Within ML-r2SCAN+rVV10, trigonal Ba6AgP (space group P-31c) is found to have an incompressibility of 12.0 GPa.

orthorhombic EuTb2S4 (space group Pnma) was studied in ML-r2SCAN, where its incompressibility equals 65 GPa.

Within ML-r2SCAN, cubic Hf4Zr12C15 (space group Im-3m) is found to have an incompressibility of 226 GPa.

Within ML-r2SCAN, rhombohedral CsAuZn2 (space group R3m) is found to have an incompressibility of 31.4 GPa.